Estimated by a model fitted to DFT

| crystal | functional | remark | work of separation [J/m2] |
|---|---|---|---|
| tetragonal HfH₂(112) grown on C15 MgCu₂(100) | ML-predicted r2SCAN+rVV10 | - | 2.6 |
| cubic CoSi₂(110) grown on rhombohedral Bi₂GeTe₄(0001) | ML-predicted r2SCAN+rVV10 | this method failed a lab check: work of separation | 0.9 |